Estimates from a network trained on simulations for real and hypothetical materials (not calculations):

- Ba4Sr2Y4Mg9 (P-4m2): ML-DFT (r2SCAN) absorption cross section per unit volume of a small sphere in water from 400 to 700 nm 28.8 μm²/μm³
- Ta₄Si₃Cr (P4/mmm): ML-DFT (r2SCAN) absorption cross section per unit volume of a small sphere in water from 400 to 700 nm 12.4 μm²/μm³
- CuMnSe₂ (P4̄m2): ML-DFT (r2SCAN) absorption cross section per unit volume of a small sphere in water from 400 to 700 nm 5.63 μm²/μm³
- La2Cu7In (P-4m2): ML-DFT (r2SCAN) absorption cross section per unit volume of a small sphere in water from 400 to 700 nm 23.7 μm²/μm³
- Zr₂P (Pnma): ML-DFT (r2SCAN) absorption cross section per unit volume of a small sphere in water from 400 to 700 nm 14.8 μm²/μm³
- Ti₂NbCu (P4/mmm): ML-DFT (r2SCAN) absorption cross section per unit volume of a small sphere in water from 400 to 700 nm 14.2 μm²/μm³
- TmSc₂SrZn₄ (R3̄m): ML-DFT (r2SCAN) absorption cross section per unit volume of a small sphere in water from 400 to 700 nm 19.1 μm²/μm³
- YPt4Cu (F-43m): ML-DFT (r2SCAN) absorption cross section per unit volume of a small sphere in water from 400 to 700 nm 13.7 μm²/μm³
- LaGaSb₄P₄Pt₁₄ (R3m): ML-DFT (r2SCAN) absorption cross section per unit volume of a small sphere in water from 400 to 700 nm 13.0 μm²/μm³
- Ca₂Pt₃AuTe₄ (I4/mmm): ML-DFT (r2SCAN) absorption cross section per unit volume of a small sphere in water from 400 to 700 nm 16.7 μm²/μm³
- Ac₃Zn₄Si₂ (I4̄m2): ML-DFT (r2SCAN) absorption cross section per unit volume of a small sphere in water from 400 to 700 nm 16.7 μm²/μm³
- ScNiV₂Re (P4/mmm): ML-DFT (r2SCAN) absorption cross section per unit volume of a small sphere in water from 400 to 700 nm 11.0 μm²/μm³
- Ca₂Hf₄BiSb₃ (P4̄m2): ML-DFT (r2SCAN) absorption cross section per unit volume of a small sphere in water from 400 to 700 nm 14.2 μm²/μm³
- ScNbW₂ (Fm3̄m): ML-DFT (r2SCAN) absorption cross section per unit volume of a small sphere in water from 400 to 700 nm 13.0 μm²/μm³
- Ti₆IrAu (Pm3̄): ML-DFT (r2SCAN) absorption cross section per unit volume of a small sphere in water from 400 to 700 nm 16.6 μm²/μm³
- Ru₄AgGa₅ (P4/mmm): ML-DFT (r2SCAN) absorption cross section per unit volume of a small sphere in water from 400 to 700 nm 16.6 μm²/μm³
- La₂Cu₂Au₃ (R3m): ML-DFT (r2SCAN) absorption cross section per unit volume of a small sphere in water from 400 to 700 nm 22.6 μm²/μm³
- Ca₂Ac₄Al₃Ge₇ (Cm): ML-DFT (r2SCAN) absorption cross section per unit volume of a small sphere in water from 400 to 700 nm 13.0 μm²/μm³
- TcCo₂Ru (P3m1): ML-DFT (r2SCAN) absorption cross section per unit volume of a small sphere in water from 400 to 700 nm 6.72 μm²/μm³
- CaPd3Bi (Imma): ML-DFT (r2SCAN) absorption cross section per unit volume of a small sphere in water from 400 to 700 nm 20.2 μm²/μm³
- Se2ZrZn (P2/m): ML-DFT (r2SCAN) absorption cross section per unit volume of a small sphere in water from 400 to 700 nm 13.9 μm²/μm³
- Ca₃AlIn (P3̄1m): ML-DFT (r2SCAN) absorption cross section per unit volume of a small sphere in water from 400 to 700 nm 31.3 μm²/μm³
- Sr₂PtO₄ (I4/mmm): ML-DFT (r2SCAN) absorption cross section per unit volume of a small sphere in water from 400 to 700 nm 8.35 μm²/μm³
- La₄Sm₆Co₁₀Ge₁₅ (Cmcm): ML-DFT (r2SCAN) absorption cross section per unit volume of a small sphere in water from 400 to 700 nm 14.1 μm²/μm³
- Sn₅PTe₄ (Cm): ML-r2SCAN+rVV10 absorption cross section per unit volume of a small sphere in water from 400 to 700 nm 8.48 μm²/μm³
- YMg₂Te₂ (I4/mmm): ML-DFT (r2SCAN) absorption cross section per unit volume of a small sphere in water from 400 to 700 nm 16.2 μm²/μm³
- KCo₆ (Pm3̄m): ML-DFT (r2SCAN) absorption cross section per unit volume of a small sphere in water from 400 to 700 nm 17.8 μm²/μm³
- Sr2Ca7Zr2Mn3Al4 (Imm2): ML-DFT (r2SCAN) absorption cross section per unit volume of a small sphere in water from 400 to 700 nm 26.3 μm²/μm³
- LaYTe₂ (R3̄m): ML-r2SCAN+rVV10 absorption cross section per unit volume of a small sphere in water from 400 to 700 nm 25.7 μm²/μm³
- Pd₅IrSb (P4/mmm): ML-DFT (r2SCAN) absorption cross section per unit volume of a small sphere in water from 400 to 700 nm 15.7 μm²/μm³
- ThIr5 (P6/mmm): ML-DFT (r2SCAN) absorption cross section per unit volume of a small sphere in water from 400 to 700 nm 13.0 μm²/μm³
- Ba₃CoC₄ (C2/m): ML-DFT (r2SCAN) absorption cross section per unit volume of a small sphere in water from 400 to 700 nm 18.6 μm²/μm³